{"formula": "Ga9Y3La3Po2", "sg": "P1, triclinic", "xc": "ML-r²SCAN", "average sound speed v_avg [km s⁻¹]": 2.73}
{"formula": "Mo3OS3", "sg": "R-3, rhombohedral", "xc": "ML-r²SCAN", "average sound speed v_avg [km s⁻¹]": 2.93}
{"formula": "TiHfPdO6", "sg": "P42nm, tetragonal", "xc": "ML-r²SCAN+U", "average sound speed v_avg [km s⁻¹]": 4.05}
{"formula": "Pt5Li4", "sg": "R3m, rhombohedral", "xc": "ML-r²SCAN", "average sound speed v_avg [km s⁻¹]": 2.31}
{"formula": "Y5Zr4As6C4", "sg": "C2/m", "xc": "ML-r²SCAN+rVV10", "average sound speed v_avg [km s⁻¹]": 3.65}
{"formula": "Ni5Ge", "sg": "C2/m", "xc": "ML-r²SCAN", "average sound speed v_avg [km s⁻¹]": 3.37}
{"formula": "InCa5C2N7", "sg": "Cmcm, orthorhombic", "xc": "ML-r²SCAN", "average sound speed v_avg [km s⁻¹]": 3.66}
{"formula": "Zr4CoBIr12", "sg": "Amm2, orthorhombic", "xc": "ML-r²SCAN", "average sound speed v_avg [km s⁻¹]": 3.21}
{"formula": "MgAg2GeTe4", "sg": "Pca21, orthorhombic", "xc": "ML-r²SCAN+rVV10", "average sound speed v_avg [km s⁻¹]": 1.74}
{"formula": "Sb2Te5", "sg": "C2/m, monoclinic", "xc": "ML-r²SCAN+rVV10", "average sound speed v_avg [km s⁻¹]": 1.48}
{"formula": "AuCoNa4O5", "sg": "Cmcm, orthorhombic", "xc": "ML-r²SCAN+U", "average sound speed v_avg [km s⁻¹]": 2.74}
{"formula": "PtSn8ZnY11", "sg": "P2, monoclinic", "xc": "ML-r²SCAN", "average sound speed v_avg [km s⁻¹]": 2.73}